{"compound": "Ba2 Ga1 Ge1 N1", "space_group": "P21/m", "method": "ML-r²SCAN+rVV10", "estimated minimum direct band gap with spin-orbit coupling [eV]": 0.44}
{"compound": "Ba1 Ge1 Li2 O3 Te1", "space_group": "Cm", "method": "ML-r²SCAN+rVV10", "estimated minimum direct band gap with spin-orbit coupling [eV]": 2.79}
{"compound": "Ca1 O8 Sn1 V2", "space_group": "C2/m", "method": "ML-HSE06", "estimated minimum direct band gap with spin-orbit coupling [eV]": 4.78}
{"compound": "Cu1 H6 Hf1 In1", "space_group": "C2", "method": "ML-r²SCAN", "estimated minimum direct band gap with spin-orbit coupling [eV]": 1.57}
{"compound": "K7O2IBr2", "space_group": "I4/mmm", "method": "ML-r²SCAN+rVV10", "estimated minimum direct band gap with spin-orbit coupling [eV]": 1.34}
{"compound": "N2 Ra1 Zn2", "space_group": "I4/mcm", "method": "ML-HSE06", "estimated minimum direct band gap with spin-orbit coupling [eV]": 1.29}
{"compound": "Ba2 Ni4 O15 U3", "space_group": "Pbcn", "method": "ML-r²SCAN", "estimated minimum direct band gap with spin-orbit coupling [eV]": 1.04}
{"compound": "Ba3 Rb1 S6 Sb1", "space_group": "R-3c", "method": "ML-r²SCAN+rVV10", "estimated minimum direct band gap with spin-orbit coupling [eV]": 1.57}
{"compound": "Ga5As3S3", "space_group": "Cm", "method": "ML-r²SCAN+rVV10", "estimated minimum direct band gap with spin-orbit coupling [eV]": 1.40}
{"compound": "Ag1 F8 K2 Np1", "space_group": "I-4m2", "method": "ML-HSE06", "estimated minimum direct band gap with spin-orbit coupling [eV]": 1.85}
{"compound": "AuVO4", "space_group": "Cc", "method": "ML-r²SCAN+rVV10", "estimated minimum direct band gap with spin-orbit coupling [eV]": 1.86}
{"compound": "O4 Sb1 Y1", "space_group": "P42nm", "method": "ML-HSE06", "estimated minimum direct band gap with spin-orbit coupling [eV]": 3.69}
{"compound": "Cl6 Pb1 Pd1", "space_group": "R-3m", "method": "ML-r²SCAN+rVV10", "estimated minimum direct band gap with spin-orbit coupling [eV]": 1.15}
{"compound": "Bi4 O11 Ta2", "space_group": "P2/c", "method": "ML-r²SCAN", "estimated minimum direct band gap with spin-orbit coupling [eV]": 3.00}
{"compound": "La2 O5 Ra1 Zn1", "space_group": "I4/mcm", "method": "ML-r²SCAN", "estimated minimum direct band gap with spin-orbit coupling [eV]": 3.80}
{"compound": "CdHf(PO4)2", "space_group": "C2/m", "method": "ML-r²SCAN", "estimated minimum direct band gap with spin-orbit coupling [eV]": 4.61}